FeHgRbF6 in P-1, no. 2 by ML-r²SCAN+U shifted to the HSE06 gap => coefficient of direct absorption for 589 nm light 0.0 per μm
Cs2AsO3F in Pnma, no. 62 by ML-r²SCAN + spin-orbit coupling => CB spin-splitting coefficient α 0.0000 eV Å
MoPbCuO6 in P-43m, no. 215 by ML-DFT (r2SCAN) => vibrational Helmholtz energy A_vib at 100 K 61.0 meV per atom
Mo6GaAlN10 in C2/m, no. 12 by ML-DFT (r2SCAN) => net magnetization 0.006 T
Fe2Ga2MnLa3N4 in R-3m, no. 166 by ML-DFT (r2SCAN) => longitudinal acoustic velocity 5.35 km/s
glassy La37.6Te2O60.4 by ML-r²SCAN with HSE06's shift (remark: a learned potential made the glass; this method failed a lab check) => refractive index at 633 nm 2.089
P16O31 in C2, no. 5 by ML-r²SCAN+rVV10 => calculated density 2.55 g/cm^3
NbCoSr4O8 in Cmmm, no. 65 by ML-r²SCAN+U => phonon cutoff frequency 828 cm^-1